Estimates, from a fitted model

# ML-estimated fundamental band gap [electronvolts]
Mg4As6N12O = 3.7
Rb0.06Cs1.94TiCl6 = 2.5
Y0.9Sb1.1S3 = 1.5
GdP2IO6 = 5.0
Li0.97Tl0.03SbTe2 = 0.26
Rb3Gd2Hf3As3O18 = 4.9
zinc metagermanate = 4.7
iron(III) iodide (P2_1/c) = 2.6
CuLi2Br4 (P4/mmm) = 2.0
V3O5As4.5Al0.5F = 0.71
Fe3O13ClN7 = 2.4
TiPdO3 = 1.8
LiSiS2 = 3.3
CuBi(PS3)2 = 1.5
Pt2NaSe3 = 1.3
K2Ti2SiCo2O9 = 2.3
ZnSr2P2 = 1.7
Cu2CdSiSe4 = 1.9
Sm0.25Nd0.75PS = 1.2
KMg0.2Be0.8As = 1.5
As2H8CdCl4 = 4.1
CeMnO3 (Pnma) = 1.3
Zn0.9Fe2Cu0.1O4 = 1.9
Cu3Sb0.88Sn0.12S4 = 0.9
Eu0.8Co0.2CdGeS4 (Ama2) = 2.4
Cu2.09Zn0.9964Pb0.0636Ge0.95Se4 = 1.4
Bi3Ti4SbP4O21 = 2.7
TiSrH6O6 = 4.2
Sr3O4 = 3.8
ScS0.0435N0.8265O0.1 (Fm-3m) = 1.7
Ag0.928Na2.07Y0.85La0.15Cl6 = 4.6
Cu4P3H0.4Se3.6 = 1.6